Predictions of a model fitted to DFT for known or invented materials (not first-principles results):

## SrUO8Te2 in P-1
ML-r2SCAN results
electronic permittivity by r2SCAN: 3.89

## BiAl4Sb3 in R3m
ML-r2SCANh results
electronic permittivity: 10.3

## Hf3Ca2P8S27 in Amm2
ML-r2SCAN results
electronic permittivity by r2SCAN: 4.64

## ordered K0.5Li1.5TiF6 in R3
ML-HSE06 results
electronic permittivity: 2.05

## Rb3Ga2CoNi2F15 in I-42d
ML-HSE06 results
electronic permittivity: 2.16

## Ga6TaPO14 in P-6m2
ML-HSE06 results
electronic permittivity: 3.74

## TlNb2TaO9 in P2_1/m
ML-HSE06 results
electronic permittivity: 5.04

## K2Cd3P2O10H2 in F222
ML-HSE06 results
electronic permittivity: 2.77

## SrTeO4 in I41/a
ML-r2SCANh results
electronic permittivity: 3.07

## BaBe2N2 in I4/mcm
ML-r2SCAN results
electronic permittivity by r2SCAN: 5.06

## RbSc(CO3)2 in R-3
ML-HSE06 results
electronic permittivity: 2.60

## PbSr3O4 in Fmm2
ML-r2SCAN0 results
electronic permittivity: 4.18

## GaTi4SbO12 in P2/m
ML-r2SCAN results
electronic permittivity by r2SCAN: 5.62

## BiNiAgF6 in P6_3/m
ML-r2SCAN+U and HSE06 results
electronic permittivity: 2.81

## Ba3Sb2O8 in R-3
ML-r2SCAN results
electronic permittivity by r2SCAN: 3.39

## K2TeS4 in P2_1/c
ML-r2SCANh results
electronic permittivity: 4.28